NaGa2HO3 in Immm; ML-DFT (r2SCAN); ion-clamped dielectric constant: 3.26
Ag2CdSiTe3S in Cm; ML-r2SCAN and r2SCAN+rVV10; ion-clamped dielectric constant: 8.4
LaGa3(BO3)4 in R32; ML-DFT (r2SCAN); ion-clamped dielectric constant: 3.39
Li6Sc2SeO10 in Cm; ML-HSE06, on the structure from r2SCANh; high-frequency dielectric constant (HSE06): 3.29
Zr2Se5S in Pm; ML-DFT (r2SCAN); optical dielectric constant calculated with r2SCAN: 9.0
LuFeTe4Se4O9 in C2; ML-hybrid DFT (HSE06); ion-clamped dielectric constant: 5.70
LaAgSe2 in P21/c; ML-hybrid DFT (HSE06); ion-clamped dielectric constant: 8.0
La3YN4 in I-43m; ML-hybrid DFT (HSE06); ion-clamped dielectric constant: 8.5
Mg4CdB30C12 in P-1; ML-DFT (r2SCAN); optical dielectric constant calculated with r2SCAN: 8.2
Ba2SrF6 in I4/mmm; ML-hybrid DFT (HSE06); ion-clamped dielectric constant: 2.19
Ca2BiSbO6 in P21/c; ML-DFT (r2SCAN); optical dielectric constant calculated with r2SCAN: 4.63
CsNaHfSe2O in Cmcm; ML-DFT (r2SCAN); optical dielectric constant calculated with r2SCAN: 4.43
Ca2(C2O4)Br2·2H2O in C2/m; ML-DFT (r2SCAN); ion-clamped dielectric constant: 2.85
InGeSiP in Pmn21; ML-DFT (r2SCAN); optical dielectric constant calculated with r2SCAN: 11.9
C10H14Cl2N10O in P2/c; ML-DFT (r2SCAN); optical dielectric constant calculated with r2SCAN: 2.85
K3TiO3(NH2) in P-1; ML-hybrid DFT (HSE06); ion-clamped dielectric constant: 2.61